crystal	functional	interfacial energy γ [J m⁻²]
Sr on top of InAlAs2 (001)	ML-r2SCAN	-2.55
YGa on top of InP (110)	ML-r2SCAN	-1.00
TiB on top of Ga2AsP (110)	ML-r2SCAN	1.04
Gd3Si5 on top of c-BN (001)	ML-r2SCAN	3.13
PtSn4 on top of ZnO (10-10)	ML-r2SCAN	0.88
TaNi2 on top of 3C-SiC (001)	ML-r2SCAN	1.53
Ta5Si3 on top of O-terminated diamond (111)	ML-r2SCAN	-3.74
ZrIr3 on AlP(110)	ML-r2SCAN	0.55
CuAl on InGaAs2(001)	ML-r2SCAN	0.93
GdB2 on top of Cd2SeTe (001)	ML-r2SCAN	-0.33
Ni2P on top of AlGaN2 (10-10)	ML-r2SCAN	1.55
HfB2 on Cd2SeTe(001)	ML-r2SCAN	1.42
Ag on top of AlN (10-10)	ML-r2SCAN	2.34
Ni2Ga3 on top of AlGaAs2 (110)	ML-r2SCAN	1.16
Ba on AlGaN2(10-10)	ML-r2SCAN	0.59
Ti3Sb on Si(110), with segregated Ag	ML-r2SCAN	0.17
Cr3Si on top of In2AsP (110)	ML-r2SCAN	1.93
MnSi on top of ZnSe (110)	ML-r2SCAN	2.29
WSi2 on top of H-terminated diamond (111)	ML-r2SCAN	1.35
ScIr on top of H-terminated diamond (110)	ML-r2SCAN	0.90
YGa on GaN(000-1)	ML-r2SCAN	0.74
MgAu on In2AsP(110)	ML-r2SCAN	0.54
Ti2Pd on AlP(001)	ML-r2SCAN	0.29
RhSb on SiGe(110)	ML-r2SCAN	0.22
Ru2B3 on ZnO(000-1)	ML-r2SCAN	0.33
HfZn2 on top of AlGaN2 (0001)	ML-r2SCAN	-0.51
VNi2 on top of Si (111), with segregated S	ML-r2SCAN	-0.36
PdTe2 on top of InAlP2 (110)	ML-r2SCAN	0.58
TaB2 on top of 6H-SiC (000-1)	ML-r2SCAN	1.29
Pd5B2 on top of CdS (10-10)	ML-r2SCAN	0.85
ZrAl3 on top of GaN (0001)	ML-r2SCAN	-0.13
ScAs on top of β-Ga2O3 (001)	ML-r2SCAN	-1.49